Output of a DFT surrogate for possibly hypothetical materials (not calculations)

an ML model of a dielectric-dependent hybrid+SOC gives BaTiO3/LaScO3 on Ba0.5Pb0.5Hf0.75Ti0.25O3(001) (remark: this method failed a lab check) an electron barrier from the first layer into the second of 2.72 eV.
an ML model of a dielectric-dependent hybrid+SOC gives the CaSnO3/Ba0.5Sr0.5Zr0.5Ge0.5O3 heterojunction, pseudomorphic on SrZr0.5Sn0.5O3(001) (remark: this method failed a lab check) an electron barrier from the first layer into the second of 2.09 eV.
an ML model of a dielectric-dependent hybrid+SOC predicts that the Ba0.5Sr0.5Ti0.5Ge0.5O3/PbTiO3 heterojunction, pseudomorphic on Ba0.5Sr0.5ZrO3(001) (remark: this method failed a lab check) has an electron barrier from the first layer into the second of -0.73 eV.
an ML model of a dielectric-dependent hybrid+SOC predicts that the PbSnO3/BaZrxSn1−xO3 (x = 0.5) heterojunction, pseudomorphic on Ca0.5Pb0.5HfO3(001) (remark: this method failed a lab check) has an electron barrier from the first layer into the second of 2.69 eV.
an ML model of a dielectric-dependent hybrid+SOC predicts that NaTaO3/CaSnO3 on BaTiO3(001) (remark: this method failed a lab check) has an electron barrier from the first layer into the second of 0.09 eV.
an ML model of a dielectric-dependent hybrid+SOC gives the β-Al0.25In0.25Ga1.5O3/β-(AlxIn1−x)2O3 (x = 0.75) heterojunction, pseudomorphic on β-Ga2O3(−201) (remark: this method failed a lab check) an electron barrier from the first layer into the second of 0.89 eV.
an ML model of a dielectric-dependent hybrid+SOC gives the La0.5Bi0.5Ga0.75Sc0.25O3/PbTiO3 heterojunction, pseudomorphic on LSAT(001) (remark: this method failed a lab check) an electron barrier from the first layer into the second of -1.23 eV.
an ML model of a dielectric-dependent hybrid+SOC predicts that β-AlIn0.5Ga0.5O3/β-Al1.5In0.5O3 on β-Ga2O3(001) (remark: this method failed a lab check) has an electron barrier from the first layer into the second of 0.69 eV.
an ML model of a dielectric-dependent hybrid+SOC gives the β-Al2O3/β-Al1.25In0.25Ga0.5O3 heterojunction, pseudomorphic on β-Al0.25Ga1.75O3(010) (remark: this method failed a lab check) an electron barrier from the first layer into the second of -1.31 eV.
an ML model of a dielectric-dependent hybrid+SOC gives BaHf0.25Ti0.75O3/Na0.5Ag0.5Nb0.25Sb0.75O3 on PrScO3(001) (remark: this method failed a lab check) an electron barrier from the first layer into the second of -0.61 eV.
an ML model of a dielectric-dependent hybrid+SOC predicts that the La0.5Y0.5Ga0.5Lu0.5O3/KTaO3 heterojunction, pseudomorphic on BaTiO3(001) (remark: this method failed a lab check) has an electron barrier from the first layer into the second of -3.03 eV.
an ML model of a dielectric-dependent hybrid+SOC predicts that the SrHfO3/NaSbO3 heterojunction, pseudomorphic on KTaO3(001) (remark: this method failed a lab check) has an electron barrier from the first layer into the second of -3.73 eV.
an ML model of a dielectric-dependent hybrid+SOC gives the Ba0.5Sr0.5Zr0.5Ti0.5O3/YxBi1−xScO3 (x = 0.5) heterojunction, pseudomorphic on LaScO3(001) (remark: this method failed a lab check) an electron barrier from the first layer into the second of 0.79 eV.
an ML model of a dielectric-dependent hybrid+SOC gives the LaxBi1−xInO3 (x = 0.5)/BaxPb1−xSnO3 (x = 0.5) heterojunction, pseudomorphic on GdScO3(001) (remark: this method failed a lab check) an electron barrier from the first layer into the second of -1.62 eV.
an ML model of a dielectric-dependent hybrid+SOC predicts that the LaxBi1−xAlO3 (x = 0.5)/SrGeO3 heterojunction, pseudomorphic on LaAl0.75Ga0.25O3(001) (remark: this method failed a lab check) has an electron barrier from the first layer into the second of -2.04 eV.
an ML model of a dielectric-dependent hybrid+SOC predicts that β-Al0.25In0.5Ga1.25O3/β-Ga2O3 on β-Al0.25Ga1.75O3(001) (remark: this method failed a lab check) has an electron barrier from the first layer into the second of 0.23 eV.
an ML model of a dielectric-dependent hybrid+SOC gives the PbZrxTi1−xO3 (x = 0.25)/LaGaxIn1−xO3 (x = 0.5) heterojunction, pseudomorphic on NdGaO3(001) (remark: this method failed a lab check) an electron barrier from the first layer into the second of 2.01 eV.
an ML model of a dielectric-dependent hybrid+SOC gives the SrHfO3/SrHfxSn1−xO3 (x = 0.75) heterojunction, pseudomorphic on NdGaO3(001) (remark: this method failed a lab check) an electron barrier from the first layer into the second of 0.30 eV.
an ML model of a dielectric-dependent hybrid+SOC predicts that the Sr0.5Pb0.5Hf0.25Ti0.75O3/LaScO3 heterojunction, pseudomorphic on LaScO3(001) (remark: this method failed a lab check) has an electron barrier from the first layer into the second of 2.59 eV.
an ML model of a dielectric-dependent hybrid+SOC predicts that the PbZrxGe1−xO3 (x = 0.5)/KxNa1−xSbO3 (x = 0.5) heterojunction, pseudomorphic on LSAT(001) (remark: this method failed a lab check) has an electron barrier from the first layer into the second of -2.04 eV.
an ML model of a dielectric-dependent hybrid+SOC predicts that LaScO3/CaZr0.75Hf0.25O3 on PbHf0.5Ti0.5O3(001) (remark: this method failed a lab check) has an electron barrier from the first layer into the second of -0.52 eV.
an ML model of a dielectric-dependent hybrid+SOC gives CaZr0.5Ge0.5O3/PbHf0.25Ti0.75O3 on SrTiO3(001) (remark: this method failed a lab check) an electron barrier from the first layer into the second of -2.59 eV.
an ML model of a dielectric-dependent hybrid+SOC gives β-Al0.75In0.25GaO3/β-Al0.5Ga1.5O3 on β-Al1.25Ga0.75O3(−201) (remark: this method failed a lab check) an electron barrier from the first layer into the second of -0.10 eV.
an ML model of a dielectric-dependent hybrid+SOC gives β-AlIn0.25Ga0.75O3/β-Al1.25In0.5Ga0.25O3 on β-Ga2O3(010) (remark: this method failed a lab check) an electron barrier from the first layer into the second of -0.22 eV.
an ML model of a dielectric-dependent hybrid+SOC predicts that the β-(AlxGa1−x)2O3 (x = 0.125)/β-Ga2O3 heterojunction, pseudomorphic on β-Al0.75In0.25GaO3(010) (remark: this method failed a lab check) has an electron barrier from the first layer into the second of -0.24 eV.
an ML model of a dielectric-dependent hybrid+SOC predicts that the BiScxLu1−xO3 (x = 0.5)/BaxCa1−xHfO3 (x = 0.5) heterojunction, pseudomorphic on Ba0.5Pb0.5Hf0.25Sn0.75O3(001) (remark: this method failed a lab check) has an electron barrier from the first layer into the second of 1.27 eV.
an ML model of a dielectric-dependent hybrid+SOC predicts that the NaNbxSb1−xO3 (x = 0.75)/CaxPb1−xSnO3 (x = 0.5) heterojunction, pseudomorphic on PbHfO3(001) (remark: this method failed a lab check) has an electron barrier from the first layer into the second of 0.58 eV.
an ML model of a dielectric-dependent hybrid+SOC predicts that β-In0.25Ga1.75O3/β-AlIn0.5Ga0.5O3 on β-Al1.5In0.25Ga0.25O3(010) (remark: this method failed a lab check) has an electron barrier from the first layer into the second of 0.25 eV.
an ML model of a dielectric-dependent hybrid+SOC predicts that BaSnO3/PbHf0.5Ti0.5O3 on PbZr0.25Sn0.75O3(001) (remark: this method failed a lab check) has an electron barrier from the first layer into the second of 1.37 eV.
an ML model of a dielectric-dependent hybrid+SOC predicts that SrSn0.75Ge0.25O3/BiAl0.25Sc0.75O3 on AgTaO3(001) (remark: this method failed a lab check) has an electron barrier from the first layer into the second of 0.78 eV.
an ML model of a dielectric-dependent hybrid+SOC gives the β-Ga2O3/β-Al0.75In0.5Ga0.75O3 heterojunction, pseudomorphic on β-Al0.25Ga1.75O3(010) (remark: this method failed a lab check) an electron barrier from the first layer into the second of -0.08 eV.
an ML model of a dielectric-dependent hybrid+SOC predicts that the SrxPb1−xHfO3 (x = 0.5)/AgNbO3 heterojunction, pseudomorphic on PrAlO3(001) (remark: this method failed a lab check) has an electron barrier from the first layer into the second of -1.82 eV.